All results below come from a machine-learned surrogate that estimates what the named method would give; none is a calculation or measurement. Some random noise has been added.

We report the ML-predicted r2SCAN+rVV10 relaxed adhesion energy (work per area to split the interface, minimized over which surface keeps the impurity) for TiN(001) deposited over 0.50 ML of Mn on rock salt-type HfC(001) (remark: this method has passed no lab check, and failed one on pairs that react) as 3.9 J m-2.
Checked the ML-predicted r2SCAN+rVV10 interfacial work of separation (both surfaces relaxed, impurity retained by the one that binds it more strongly) for B-terminated aluminium diboride-type VB2(0001) coated with Pb(111), with B at an areal density of 8.6 nm^-2 at the boundary (remark: this method has passed no lab check, and failed one on pairs that react) and got 1.25 J m-2.
The ML-predicted r²SCAN value of the relaxed work of separation (impurity left on the energetically preferred surface) for Ta-terminated ε-Fe2N-type Ta2N(0001) covered first with 12.4 atoms of O per square nanometre and then with Au(111) (remark: not checked against measurements) is 0.03 J m-2.
For ZrO2-terminated cubic perovskite-type BaZrO3(001) coated with Cu(111), with H impurities at 1.2e15 cm⁻² at the boundary (remark: not checked against measurements), we find the ML-predicted r²SCAN relaxed separation work to be 0.3 J m-2.
The ML-predicted r2SCAN+rVV10 result for the relaxed work of separation (cost per unit area of detaching the film, with the impurity on the more favourable face) of an overlayer of Ag(001) on Si-terminated A15-type V3Si(111) with Cr at 9.7 atoms per nm² at the buried interface (remark: this method has passed no lab check, and failed one on pairs that react) is 2.5 J m-2.
Within ML-predicted r2SCAN+rVV10, the relaxed separation energy per unit area for an interface holding a sheet density of 5.9e14 H atoms per cm² between AgMg(110) and N-terminated ε-Fe2N-type Ta2N(11-21) (remark: this method has passed no lab check, and failed one on pairs that react) comes to 1.6 J m-2.
What does ML-predicted r2SCAN+rVV10 give for the separation energy per unit area (after relaxation, impurity kept on the side that minimizes the energy) of a film of TiAl(101) on olivine-type BeAl2O4(101) with Zr at 0.50 monolayer coverage at the interface (remark: this method failed a lab check: a work of adhesion's change between two substrates)? about 2.2 J m-2.
[ML-predicted r²SCAN] The impurity-modified work of separation for the Cu(001)/aluminium diboride-type MgB2(10-11) stack with 12.4 atoms/nm² of Zr between the layers (remark: not checked against measurements) is 3.3 J m-2.
As for the Al(111)/antifluorite-type Li2O(111) stack with 7.9 atoms/nm² of C between the layers (remark: not checked against measurements), the relaxed work of separation (cost per unit area of detaching the film, with the impurity on the more favourable face) with ML-predicted r²SCAN comes out at 0.78 J m-2.
For the work of separation for an overlayer of Pd(111) on ZrO2(101) (tetragonal zirconia type) with B at a coverage of 0.57 ML at the buried interface (remark: this method failed a lab check: a work of adhesion's change between two substrates), the ML-predicted r2SCAN+rVV10 value is 1.3 J m-2.
The relaxed work of separation (impurity left on the energetically preferred surface) obtained with ML-predicted r2SCAN+rVV10 for the Ir(111)/TaN(001) (rock salt type) stack with 0.13 ML of O between the layers (remark: this method has passed no lab check, and failed one on pairs that react) is about 3.2 J m-2.
As for a layer of Ru(0001) on a substrate of γ-LiAlO2-type LiAlO2(100) with 0.80 ML of Zr sandwiched between them (remark: not checked against measurements), the relaxed work of separation (cost per unit area of detaching the film, with the impurity on the more favourable face) with ML-predicted r²SCAN comes out at 1.2 J m-2.
Within the ML-predicted r²SCAN approximation, the relaxed work of adhesion for Mo(110) bonded to rock salt-type LiF(001) with 1.3e15 atoms/cm² of Cl in between (remark: not checked against measurements) takes the value about 0.1 J m-2.
Checked the ML-predicted r2SCAN+rVV10 impurity-modified work of separation for Os(0001) in contact with B-terminated aluminium diboride-type TiB2(0001) across an interface containing a sheet density of 5.4e14 F atoms per cm² (remark: this method has passed no lab check, and failed one on pairs that react) and got 0.9 J m-2.
Turning to Ru(0001) bonded to CrB-type TaB(111) with 0.20 ML of Cl in between (remark: this method has passed no lab check, and failed one on pairs that react), the ML-predicted r2SCAN+rVV10 interfacial work of separation amounts to 1.76 J m-2.
System: the Mo(110)/anti-anatase-type Mo2N(001) junction incorporating C at an areal density of 5.5 nm^-2 (remark: not checked against measurements); functional: ML-predicted r²SCAN; film-substrate work of separation (including relaxation, with the impurity remaining on the surface where it is more stable): about 3.11 J m-2.
